{"formula": "Si–As–Se glass (6 at.% Si, 9 at.% As and 85 at.% Se)", "xc": "ML-r2SCAN+D3", "remark": "a learned potential made the glass", "estimated gap without tail states [eV]": 1.69}
{"formula": "rhombohedral NaAsTe", "sg": "R-3, No. 148", "xc": "ML-r2SCAN meta-GGA", "formation energy [eV per atom]": -0.51}
{"formula": "In0.3125Al0.25Ga0.4375As/Zn0.6875Cd0.3125S0.25Te0.75 heterostructure (substrate: InP(110))", "xc": "ML-HSE06 with spin–orbit coupling", "remark": "this method failed a lab check", "electron barrier from the first layer into the second [eV]": 0.51}
{"formula": "triclinic Rb2LiSbS4", "sg": "P-1, No. 2", "xc": "ML-r2SCAN+rVV10", "electron effective mass [electron masses]": 1.03}
{"formula": "orthorhombic Y4ZnInO(010) surface", "sg": "Cmcm, No. 63", "xc": "ML-r2SCAN meta-GGA", "surface energy [J/m²]": 0.93}
{"formula": "V3SnN", "sg": "Cmcm", "case": "neutral N vacancy, N-rich", "xc": "ML-r2SCAN meta-GGA", "formation energy [eV]": 3.14}
{"formula": "monoclinic Ba2Ni(PS4)2", "sg": "C2/m, No. 12", "xc": "ML-HSE06 hybrid DFT", "electronic permittivity": 4.42}
{"formula": "orthorhombic Sb3PS6", "sg": "Pmc2_1, No. 26", "xc": "ML-r2SCAN+D4", "shear modulus [GPa]": 13.6}